Machine-learning estimates, not calculations

surrogate HSE06 run on Hf0.5Zr0.5O2 in hafnia's polar orthorhombic form, with Hf and Zr in alternate (001) planes, complex of W in place of one Hf atom and a Zn_Zr substitution (remark: shallow levels aren't counted) finished: location of ε(-2/-3) above the valence band edge = 4.98 eV
surrogate DFT-r2SCAN run on C [Fd-3m], vanadium diffusing interstitially, diamond-cubic, +2 charge state finished: migration barrier = 2.46 eV
surrogate HSE06 run on zinc-blende SiGe, complex of aluminum on the silicon site and interstitial oxygen, an ordered alloy finished: binding energy of the neutral pair = 0.17 eV
estimated HSE06 run on diamond cubic Si, extra, interstitial H atom beside a Cl_i interstitial finished: binding energy (positive if they attract) (Cl_i(+1) + H_i(-1) → Cl_i–H_i(0)) = 1.72 eV